crystal	space group	theory	effective mass of electrons along the crystallographic c axis [m₀]
Cs4HBr2ClF16	Immm, No. 71	ML-DFT (r2SCAN)	13.1